Machine-learning estimates, not calculations

Formula; Functional; Remark; Work of separation [J/m²]
Cu15Si4(110)/Ni2B(101) interface; ML-estimated r²SCAN+rVV10; -; 3.84
RbF(100)/SrMoO4(001) interface; ML-estimated r²SCAN+rVV10; -; 0.61
MgO(100)/RbI(100) interface; ML-estimated r²SCAN+rVV10; -; 0.26
MnPt(101)/tetragonal PbTiO3(100) interface; ML-estimated r²SCAN+rVV10; this method failed a lab check: work of separation; 1.48
Pd3Sn(111)/ThP(100) interface; ML-estimated r²SCAN+rVV10; -; 2.25
ZnAl2O4(111)/Ta2O5(110) interface; ML-estimated r²SCAN+rVV10; -; 2.02
P4/mmm TaRu(101) on Fm-3m NaCl(100); ML-estimated r²SCAN+rVV10; this method failed a lab check: work of separation; 0.48
V2AlC(0001)/Ag5SbS4(110) interface; ML-estimated r²SCAN+rVV10; this method failed a lab check: work of separation; 3.22
Ca(111)/ScAl3(110) interface; ML-estimated r²SCAN+rVV10; -; 1.63
Nb(100)/InI(111) interface; ML-estimated r²SCAN+rVV10; this method failed a lab check: work of separation; 1.73
Nb3Ge(100)/TaC(100) interface; ML-estimated r²SCAN+rVV10; -; 3
P63/mmc NiSb(0001) on Pnma Ni2Si(101); ML-estimated r²SCAN+rVV10; -; 3.65
rhombohedral GeTe(11-20)/Ca2Nb2O7(110) interface; ML-estimated r²SCAN+rVV10; -; 0.42
PrBr3(10-11)/HfS3(001) interface; ML-estimated r²SCAN+rVV10; -; 0.18
P21/m HfTe3(001) on Ibam Ti6Ge5(011); ML-estimated r²SCAN+rVV10; -; 1.94
Fm-3m Ac(111) on Pnma BaCl2(001); ML-estimated r²SCAN+rVV10; this method failed a lab check: work of separation; 0.58